Values estimated by a neural network for real and hypothetical materials (not first-principles results).

Compound	Symmetry	Functional	CBM effective mass [m0]
Rb2BaCl6	No. 2	ML-r2SCAN+rVV10	8.3
Cs3NaS2	No. 72	ML-r2SCAN+rVV10	0.35
Cs6Ca2Tl7Br5Cl16	No. 166	ML-r2SCAN+rVV10	1.34
Zn4MnO5	No. 156	ML-r2SCAN+U	0.224
Sr6Co11Bi2O26	P-3m1	ML-r2SCAN+U	5.2
KNaHfCl6	P-31c	ML-r2SCAN+rVV10	12.3
C15H17NO2S	No. 2	ML-r²SCAN	6.9
W4H6N11NaS2	No. 2	ML-r2SCAN+rVV10	2.04
Rb8As2Te	No. 71	ML-r2SCAN+rVV10	0.209
NaWTaO6	No. 60	ML-r²SCAN	2.46
Zr(CN2)2	No. 60	ML-r2SCAN+rVV10	1.21
KSrTlGa2Te5	No. 145	ML-r2SCAN+rVV10	0.43
Al2In2Sn5Te2S9	No. 215	ML-r2SCAN+rVV10	0.50
GeAtCl	P3m1	ML-r2SCAN+rVV10	0.36
Ca3Zn2O5	No. 36	ML-r²SCAN	0.40
LiYMgWN4	I-4	ML-r²SCAN	0.92